ML-RPBE gives the V2MgO4(3 1 1) surface (Fd-3m) an adsorption energy of atomic oxygen at the GGA-RPBE level of -1.37 eV.

ML-r²SCAN+rVV10 gives the (001) surface of TlVSe3 (Cmc21) a γ_surf of 0.24 J m⁻².

ML-r2SCAN gives amorphous As63Al37 oxynitride with 10% N (remark: a learned potential made the glass) a predicted bandgap with tail states of 3.06 eV.

ML-HSE06 + spin-orbit coupling predicts that the interface of Ga0.5625Al0.4375Sb with InP, coherently strained to (001)-oriented Si0.3125Ge0.6875 (remark: this method failed a lab check) has a conduction band offset of InP with respect to Al0.4375Ga0.5625Sb of -0.17 eV.

ML-r²SCAN with HSE06's shift gives amorphous Hf72Fe15Ta10Pb3 oxide (remark: a learned potential made the glass; this method failed a lab check) a predicted Tauc band gap of 4.44 eV.

ML-r2SCAN gives GaPb3Sr2As4 (P3m1) a bulk modulus of 41.9 GPa.

ML-r2SCAN predicts that the AlZr/amorphous ZrO2 interface, with 7 O/nm² at the interface (remark: a learned potential made the glass; this method failed a lab check) has an effective metal work function of 3.63 eV.

ML-r²SCAN+rVV10 predicts that the Sr (111)–fluorite-type ThO2 (111) interface (remark: this method failed a lab check) has a work of separation of 0.61 J m⁻².